# Predictions of a model fitted to DFT for materials that may not exist (not simulated directly)

With ML-r2SCAN+rVV10, we obtain for Ta(110)/B-terminated Ta2B(001) (CuAl2 type) (remark: this method failed a lab check) a work of adhesion (at most twice the metal's surface energy) of 5.5 J/m².

With ML-r2SCAN+rVV10, we obtain for Tl(0001)/LaScO3(001) (orthorhombic perovskite type) (remark: this method failed a lab check) a work of adhesion (at most twice the metal's surface energy) of 0.60 J/m².

With ML-r2SCAN+rVV10, we obtain for Rh(111)/Ti2N(110) (anti-rutile type) (remark: this method failed a lab check) a work of adhesion (at most twice the metal's surface energy) of 4.52 J/m².

With ML-r2SCAN+rVV10, we obtain for Sb(0001)/La2O3(0001) (A-type sesquioxide type) (remark: this method failed a lab check) a work of adhesion (at most twice the metal's surface energy) of 0.319 J/m².

Calculations on Ca(001)/TiO2-terminated SrTiO3(001) (cubic perovskite type) with ML-r2SCAN+rVV10 (remark: this method failed a lab check) yield a work of adhesion (at most twice the metal's surface energy) of 1.21 J/m².

Calculations on Bi(0001)/ZrSi2(111) (C49 type) with ML-r2SCAN+rVV10 (remark: this method failed a lab check) yield a work of adhesion (at most twice the metal's surface energy) of 0.62 J/m².

With ML-r2SCAN+rVV10, we obtain for Cu(111)/Ti-terminated Ti2AlC(0001) (211 MAX type) (remark: this method failed a lab check) a work of adhesion (at most twice the metal's surface energy) of 3.73 J/m².

With ML-r2SCAN+rVV10, we obtain for RuAl(110) on OsB2(110) (ruthenium diboride structure) (remark: this method failed a lab check) a work of adhesion (at most twice the metal's surface energy) of 4.40 J/m².

Calculations on TiN(001) on V2C(110) (ζ-Fe2N structure) with ML-r2SCAN+rVV10 (remark: this method failed a lab check) yield a work of adhesion (at most twice the metal's surface energy) of 3.25 J/m².

Calculations on Sb(0001)/MoSi-terminated Mo5Si3(110) (W5Si3 type) with ML-r2SCAN+rVV10 (remark: this method failed a lab check) yield a work of adhesion (at most twice the metal's surface energy) of 0.60 J/m².

With ML-r2SCAN+rVV10, we obtain for Ag(001) on LiTaO3(10−10) (lithium niobate structure) (remark: this method failed a lab check) a work of adhesion (at most twice the metal's surface energy) of 0.66 J/m².

With ML-r2SCAN+rVV10, we obtain for Nb(110)/GeO2(101) (rutile structure) (remark: this method failed a lab check) a work of adhesion (at most twice the metal's surface energy) of 3.82 J/m².

Calculations on W(110) on TaN(001) (rock salt structure) with ML-r2SCAN+rVV10 (remark: this method failed a lab check) yield a work of adhesion (at most twice the metal's surface energy) of 4.06 J/m².

With ML-r2SCAN+rVV10, we obtain for NiAl(110) on B2O3(01−11) (trigonal boria structure) (remark: this method failed a lab check) a work of adhesion (at most twice the metal's surface energy) of 0.312 J/m².

Calculations on Ru(0001)/WO2(111) (tugarinovite type) with ML-r2SCAN+rVV10 (remark: this method failed a lab check) yield a work of adhesion (at most twice the metal's surface energy) of 2.49 J/m².

Calculations on Y(0001)/TaSi2(10−11) (C40 type) with ML-r2SCAN+rVV10 (remark: this method failed a lab check) yield a work of adhesion (at most twice the metal's surface energy) of 2.33 J/m².

Calculations on Ru(0001) on Sr-ended SrMoO3(001) (cubic perovskite structure) with ML-r2SCAN+rVV10 (remark: this method failed a lab check) yield a work of adhesion (at most twice the metal's surface energy) of 1.44 J/m².

With ML-r2SCAN+rVV10, we obtain for In(101)/Ti-terminated Ti5Si3(0001) (Mn5Si3 type) (remark: this method failed a lab check) a work of adhesion (at most twice the metal's surface energy) of 1.04 J/m².

Calculations on TiN(001)/V-terminated V3Si(001) (A15 type) with ML-r2SCAN+rVV10 (remark: this method failed a lab check) yield a work of adhesion (at most twice the metal's surface energy) of 2.84 J/m².

Calculations on Na(110) on ZrC(001) (rock salt structure) with ML-r2SCAN+rVV10 (remark: this method failed a lab check) yield a work of adhesion (at most twice the metal's surface energy) of 0.53 J/m².

Calculations on Au(001)/CaWO4(001) (scheelite type) with ML-r2SCAN+rVV10 (remark: this method failed a lab check) yield a work of adhesion (at most twice the metal's surface energy) of 0.471 J/m².

Calculations on Zn(0001)/CaO(110) (rock salt type) with ML-r2SCAN+rVV10 (remark: this method failed a lab check) yield a work of adhesion (at most twice the metal's surface energy) of 1.16 J/m².

With ML-r2SCAN+rVV10, we obtain for Os(0001)/CaO(110) (rock salt type) (remark: this method failed a lab check) a work of adhesion (at most twice the metal's surface energy) of 1.64 J/m².

Calculations on Pb(001)/KTaO3(110) (cubic perovskite type) with ML-r2SCAN+rVV10 (remark: this method failed a lab check) yield a work of adhesion (at most twice the metal's surface energy) of 0.395 J/m².